Estimated by a model fitted to DFT

ZnSe, C diffusing interstitially, q=0 by surrogate DFT-r2SCAN -> migration barrier 1.01 eV
GaN, N interstitial adjacent to Be at the Ga position (N_i–Be_Ga) by ML-predicted DFT-HSE06 (remark: shallow levels aren't counted) -> (+/0) donor level above the valence band 1.03 eV
ZrSiO4 [I41/amd], K on Zr's site next to N on O's site by ML-estimated DFT-HSE06 (remark: shallow levels aren't counted) -> (2-/3-) triple acceptor level above the valence band 2.97 eV
ordered Hf0.5Zr0.5O2 [Pc], Y at the Zr position adjacent to Ba at the Hf position (YZr–BaHf), alloy in an ordered configuration by ML-predicted DFT-HSE06 -> E_b (E_F at midgap, positive = bound) -0.18 eV
4H-SiC, F at the Si position adjacent to Cl at the C position (FSi–ClC) by surrogate DFT-HSE06 -> E_b (E_F at the CBM, positive = bound) 4.97 eV
HfO2 [P21/c], Lu diffusing interstitially, monoclinic, q=+3 by ML-estimated DFT-r2SCAN -> migration barrier 2.25 eV
Cu2O [Pn-3m], Y at the Cu position adjacent to a Cu antisite on the O site (YCu–CuO) by ML-DFT-HSE06 -> E_b (neutral defects, positive = bound) 1.46 eV
α-quartz GeO2 [P3121], vacancy of Ge next to a vacancy of Ge by ML-predicted DFT-HSE06 (remark: shallow levels aren't counted) -> acceptor ionization energy (0/-) 3.47 eV
cubic diamond (C), F at an interstitial site adjacent to Cl at an interstitial site (F_i–Cl_i) by ML-estimated DFT-HSE06 -> E_b (neutral defects, positive = bound) 5.35 eV
cubic BAs [F-43m], Si on B's site next to interstitial Ni by surrogate DFT-HSE06 -> E_b (Si_B^+ + Ni_i^0 → (Si_B-Ni_i)^+, positive = bound) -0.02 eV
beta-Si3N4 [P63/m], vanadium at an interstitial site adjacent to Mg at the Si position by ML-DFT-HSE06 (remark: shallow levels aren't counted) -> (-/2-) double acceptor level above the valence band 5.08 eV
diamond-cubic Ge [Fd-3m], vacancy of Ge next to interstitial Co by surrogate DFT-HSE06 -> E_b (E_F at the VBM, positive = bound) 1.09 eV
zinc-blende Si0.5Ge0.5, Fe at an interstitial site adjacent to As at the Si position (Fe_i–As_Si), alloy in an ordered configuration by ML-estimated DFT-HSE06 -> E_b (E_F at the CBM, positive = bound) 0.07 eV
α-Al2O3 [R-3c], H at an interstitial site adjacent to Mn at the Al position (H_i–Mn_Al) by estimated DFT-HSE06 -> E_b (Mn_Al^2+ + H_i^+ → (Mn_Al-H_i)^3+, positive = bound) -0.7 eV
ZrO2 [P42/nmc], He diffusing interstitially, tetragonal, q=0 by ML-estimated DFT-HSE06 -> migration barrier 1.19 eV
2H-MoS2, Sn at the Mo position adjacent to Ni at the Mo position (SnMo–NiMo) by ML-DFT-HSE06 -> E_b (Ni_Mo^- + Sn_Mo^2- → (Ni_Mo-Sn_Mo)^3-, positive = bound) -0.49 eV